Q: What does ML-r2SCAN+rVV10 give for non-crystalline InAsSb (atomic ratio In:As:Sb = 17:56:27) (remark: a learned potential made the glass)?
A: The Young's modulus is 39.4 GPa.